# Surrogate-model predictions (not calculations)

formula	space group	method	remark	result
ML MoSSe (S side down) contacted by Al(100)	-	ML-r2SCAN+rVV10 with HSE06 band edges	this method failed a lab check	Schottky barrier Φ_n 0.39 eV
Sn₂O₃	R3̄, no. 148	ML-HSE06+D3	-	predicted bandgap 3.24 eV
glassy Si₀.₃₉Hf₀.₃₃Mg₀.₂₈O₁.₇₂	-	ML-r2SCAN with HSE06's shift	a learned potential made the glass; this method failed a lab check	predicted Tauc optical gap 6.05 eV
amorphous Ta54La25Ba21 oxide	-	ML-r2SCAN+rVV10	a learned potential made the glass	E 70 GPa